Crystal, Symmetry, Case, Theory, E_f [eV]
Y3CrWO6Se3, P63/m, "neutral selenium monovacancy, μ_Se at the Se-rich limit", ML-r2SCAN, 2.37
Ca4Ta2O9, P21/c, "neutral tantalum monovacancy, μ_Ta at the Ta-rich limit", ML-r2SCAN, 15.91
Sr2CaTeO6, R3, "neutral calcium monovacancy, μ_Ca at the Ca-rich limit", ML-r2SCAN, 9.94
La3AsS3, R3c, "neutral S vacancy, S-rich", ML-r2SCAN, 4.48
Sc4MoRh5, P4/mmm, "neutral Sc vacancy, Sc-rich", ML-r2SCAN, 3.06
RbInSe3, Cmc21, "neutral Se vacancy, Se-rich", ML-r2SCAN, 0.87
TiGaSi, P-62m, "neutral titanium monovacancy, μ_Ti at the Ti-rich limit", ML-r2SCAN, 2.22
CNiSi4, Pmma, "neutral silicon monovacancy, μ_Si at the Si-rich limit", ML-r2SCAN, 1.29